Predictions of a model fitted to DFT for known or invented materials (not calculations).

[ML-r²SCAN+rVV10 with HSE06 band edges] AgCd2GaTe4 in I-42m, Ga on Cd's site, in the growth that favours it most (remark: further charges may be stable): formation energy with Fermi level in mid gap = 0.3 eV
[an ML model of a learned potential] silicon titanium magnesium oxynitride glass (Si₀.₇₉Ti₀.₁₂Mg₀.₀₉O₀.₉₇₅N₀.₆₂₃): density = 2.8 g/cm³
[ML-r2SCAN] film of Ta₃B₄ on 6H-SiC (0001): interface energy = 2.2 J/m²
[ML-HSE06] Gd₂Mg₂Ta₂Si₄O₁₇ in P-1, Gd self-interstitial (Gdᵢ) (remark: further charges may be stable): transition level above valence band (0/-1) = 2.2 eV
[ML-r2SCAN] FrIrF₆ in C2/c: hole mass = 33 m_e
[ML-r²SCAN+rVV10 with HSE06 band edges] I-42d copper aluminum disulfide (101) with a P6₃/mmc osmium (0001) overlayer (remark: this method failed a lab check): electron barrier = 1.7 eV
[ML-r²SCAN+rVV10] N₂₄Ni₂₀BBr in P-1: shear modulus = 55 GPa
[ML-r²SCAN+rVV10] Al₀.₅N₀.₂₁O₀.₁₅C₀.₁₄ glass (2.235 g/cc) (remark: a learned potential made the glass): formation energy = -1.6 eV/atom